This document contains no calculations or measurements, only machine-learned estimates of what each named method would give. Some random noise has been added.

Entry for the Cl interstitial at the buried interface of MoNi4-covered Ge(001) (remark: an idealized interface): ML-predicted r2SCAN segregation energy per atom (most stable interface position minus a position inside the semiconductor) = -2.8 eV.
Estimated relaxed interfacial work of separation for the K(110)/TiSi(001) (FeB structure) interface with 9.9 atoms/nm² of Si (remark: this method has passed no lab check, and failed one on pairs that react) (ML-predicted r2SCAN+rVV10): 1.3 J/m2.
For SiO2 (P3221) with interstitial vanadium sitting right next to the Hf_i defect, we find the ML-predicted HSE06 complex binding energy (sum of the two neutral formation energies minus that of the neutral pair) to be 1.3 eV.
Note that the ML-predicted r2SCAN energy of segregation (dopant at the optimal interface site minus dopant in the semiconductor) for a single Zr interstitial at an interface site in the Y3Ge5/Si(111) stack (remark: an idealized interface) is -0.1 eV.
In the case of Sn(100) on Hf-ended HfB2(0001) (aluminium diboride structure) with 7.8 atoms of N per square nanometre between them (remark: this method has passed no lab check, and failed one on pairs that react), the interfacial work of separation from ML-predicted r2SCAN+rVV10 is about 1.1 J/m².
The ML-predicted r2SCAN+rVV10 result for the relaxed separation work (lower of the values for leaving the impurity on the film or on the substrate) of Y(0001) on MoB(112) (α-MoB structure) with an amount of H equivalent to 0.90 ML trapped beneath the film (remark: this method has passed no lab check, and failed one on pairs that react) is 3.2 J/m2.
What does ML-predicted r2SCAN+rVV10 give for the impurity-modified work of separation of the Cu(111)/shcherbinaite-type V2O5(001) interface with 9.8 atoms of Al per square nanometre (remark: this method failed a lab check: a work of adhesion's change between two substrates)? 2.35 J/m2.
